Machine-learning estimates, not calculations

formula, method, remark, result
Ag(110)/CoGe(100), estimated r2SCAN+rVV10, -, work of separation per unit area 2.02 J/m^2
Pm-3m ScAl3(100) on I-4 ZnIn2Te4(001), estimated r2SCAN+rVV10, this method failed a lab check: work of separation, work of separation per unit area 1.2 J/m^2
Cr₂AlC(0001)/t-ZrO₂(001), estimated r2SCAN+rVV10, this method failed a lab check: work of separation, work of separation per unit area 2.35 J/m^2
NbSi₂(10-11)/FePt(101), estimated r2SCAN+rVV10, -, work of separation per unit area 3.64 J/m^2
TaS₃(10-1)/SiO₂(110) (I-42d), estimated r2SCAN+rVV10, this method failed a lab check: work of separation, work of separation per unit area 0.47 J/m^2
Pd₂Si(11-21)/La₁₀Si₈O₃(10-10), estimated r2SCAN+rVV10, -, work of separation per unit area 2.56 J/m^2
Bi(0001)/Pd(110), estimated r2SCAN+rVV10, -, work of separation per unit area 2.34 J/m^2
I4/m Nb4N5(100) on I41/amd TbAsO4(100), estimated r2SCAN+rVV10, this method failed a lab check: work of separation, work of separation per unit area 1.61 J/m^2
cubic TaN(100)/zinc-blende BN(100), estimated r2SCAN+rVV10, this method failed a lab check: work of separation, work of separation per unit area 3 J/m^2
P6/mmm TaB2(10-11) on P3121 BaZnO2(10-10), estimated r2SCAN+rVV10, this method failed a lab check: work of separation, work of separation per unit area 1.72 J/m^2
Li₃As(10-10)/Ag₂BaS₂(0001), estimated r2SCAN+rVV10, -, work of separation per unit area 1.19 J/m^2
PrH₂(110)/Al(100), estimated r2SCAN+rVV10, -, work of separation per unit area 1.26 J/m^2
P-31c Ti3O(10-10) on P4/mmm FePt(101), estimated r2SCAN+rVV10, -, work of separation per unit area 3.94 J/m^2
YGe₃(001)/ErAs(100), estimated r2SCAN+rVV10, -, work of separation per unit area 1.13 J/m^2
Nb₃B₂(110)/Zr₃Al₃C₅(0001), estimated r2SCAN+rVV10, -, work of separation per unit area 3.69 J/m^2
Pnma GeS(001) on Pnma GdAlO3(001), estimated r2SCAN+rVV10, -, work of separation per unit area 0.52 J/m^2
La₂O₂Se(0001)/Sr₄As₂O(001), estimated r2SCAN+rVV10, -, work of separation per unit area 0.7 J/m^2
Sr₃P₂O₈(0001)/SnTe(111), estimated r2SCAN+rVV10, -, work of separation per unit area 0.27 J/m^2
Ni₂B(112) with a La(111) overlayer, estimated r2SCAN+rVV10, "this method has passed no lab check, and failed one on pairs that react", interface separation energy 3.6 J/m^2
Ti₃Se₄(10-10)/t-HfO₂(100), estimated r2SCAN+rVV10, this method failed a lab check: work of separation, work of separation per unit area 1.7 J/m^2
OsB₂(210) with a CuPd(110) overlayer, estimated r2SCAN+rVV10, "this method has passed no lab check, and failed one on pairs that react", interface separation energy 3.28 J/m^2
Zr(0001) on ZrSiO4(100) (zircon structure), estimated r2SCAN+rVV10, this method failed a lab check: a work of adhesion's change between two substrates, interface separation energy 1.86 J/m^2
HfPdSn(110)/ZnTe(100), estimated r2SCAN+rVV10, -, work of separation per unit area 1.24 J/m^2
Rh(111)/TmMg(110), estimated r2SCAN+rVV10, -, work of separation per unit area 4.44 J/m^2
RhSi(110) with a TiAl(101) overlayer, estimated r2SCAN+rVV10, "this method has passed no lab check, and failed one on pairs that react", interface separation energy 3.26 J/m^2
Ni₂B(211)/SbI₃(10-11), estimated r2SCAN+rVV10, this method failed a lab check: work of separation, work of separation per unit area 1.63 J/m^2
SrGa₄(101)/Ti₃InN(100), estimated r2SCAN+rVV10, -, work of separation per unit area 2.45 J/m^2
MgO(100)/Ag₃PS₄(100), estimated r2SCAN+rVV10, -, work of separation per unit area 0.52 J/m^2
ScB₂(0001)/tetragonal MoO₂(100), estimated r2SCAN+rVV10, -, work of separation per unit area 4.13 J/m^2
NbC(100)/MgSiN₂(100), estimated r2SCAN+rVV10, this method failed a lab check: work of separation, work of separation per unit area 1.55 J/m^2
Cu(001) on LaOCl(001) (matlockite structure), estimated r2SCAN+rVV10, this method failed a lab check: a work of adhesion's change between two substrates, interface separation energy 0.53 J/m^2
ThN(100)/Y₂C₃(100), estimated r2SCAN+rVV10, -, work of separation per unit area 2.02 J/m^2